According to ML-DFT-r2SCAN, SrCaAgF5 [Pnma, no. 62] (absolute temperature 300 K) has a κ_L (isotopically pure) of 1.37 W/m·K.

At the ML-DFT-r2SCAN level, a-Si0.83Y0.17O1.92 (remark: a learned potential made the glass) shows a formation energy per atom of -3.05 eV/atom.

At the ML-DFT-r2SCAN level, the La5TlZn2O3 (10-13) surface [P-3m1, no. 164] shows an E_vac − E_F of 2.71 eV.

According to ML-DFT-r2SCAN, Ti2AlSbPdPt [I-42d] has a hole eff. mass of 1.95 m_0.

At the ML-r2SCAN+rVV10 with HSE06 band edges level, the silver(111)/yttrium phosphate (100) interface shows a φ_Bn of 3.57 eV.

According to ML-r2SCAN+rVV10, a-Ti0.39Ta0.38Bi0.23O2.08 (remark: a learned potential made the glass) has a formation energy per atom of -2.83 eV/atom.

According to ML-DFT-r2SCAN, CdZnTe2(001) covered by RhGa has an interfacial energy σ of 0.96 J/m².

According to ML-HSE06 on a learned potential's paths, oxygen vacancy hopping in NiAlCrO4 [P-1, no. 2] (ion charge: -2, path: the easiest) has an activation energy for migration of 1.27 eV.

At the ML-r2SCAN+rVV10 level, Sc3Bi2Sb4Te4N2 [I4/mmm, no. 139] shows a formation enthalpy of -0.77 eV/atom.

At the ML-DFT-r2SCAN level, β-Ga2O3(100) covered by Sc3RuC4 shows an interfacial energy σ of -3.41 J/m².

According to ML-r2SCAN+rVV10, AgSnAsTe3 [P21/m, no. 11] (absolute temperature 300 K) has a κ_L (isotopically pure) of 0.65 W/m·K.

According to ML-HSE06 with spin-orbit coupling where it matters, over all directions, KTbO2 [R-3m, no. 166] (carriers: electrons) has an effective mass of electrons of 0.64 m_0.

According to ML-r2SCAN+rVV10 on a learned potential's paths, Tl migration by the interstitial mechanism in TlSc3Br8 [R-3m] (path: the easiest) has an activation energy for migration of 0.42 eV.

At the ML model of a dielectric-dependent hybrid with spin–orbit coupling level, K0.5Ag0.5NbO3/PbTiO3 on AgTaO3(001) (remark: this method failed a lab check) shows a conduction-band offset (PbTiO3 minus K0.5Ag0.5NbO3) of 0.48 eV.

According to ML-r2SCAN+rVV10 with HSE06 band edges, boron phosphate (100) on tetragonal barium titanate (110) has a valence-band offset (BPO4 minus BaTiO3) of -1.72 eV.

At the ML-r2SCAN+rVV10 level, amorphous niobium magnesium lanthanum oxynitride (Mg/(Nb+Mg+La) = 0.21, La/(Nb+Mg+La) = 0.19, N/(N+O) = 0.5) (remark: a learned potential made the glass) shows a mass density of 5.22 g/cm3.